# ML estimates for materials that may not exist (not first-principles results)

When Fe2Zr2O7 (space group C2/m) is calculated with ML-r²SCAN (remark: without LO-TO splitting), the maximum zone-center phonon frequency (no LO-TO splitting) is 864 cm⁻¹.
We ran ML-r2SCAN+rVV10 on Rb3GeTe3 (space group P21/c) (remark: without LO-TO splitting) and found that its maximum zone-center phonon frequency (no LO-TO splitting) is 248 cm⁻¹.
We ran ML-r2SCANh on monoclinic C11H13N5 (space group C2/c) (remark: without LO-TO splitting) and found that its maximum zone-center phonon frequency (no LO-TO splitting) is 3230 cm⁻¹.
We ran ML-r2SCANh on monoclinic ordered In0.25Ga0.75N (space group Cm) (remark: without LO-TO splitting) and found that its maximum zone-center phonon frequency (no LO-TO splitting) is 695 cm⁻¹.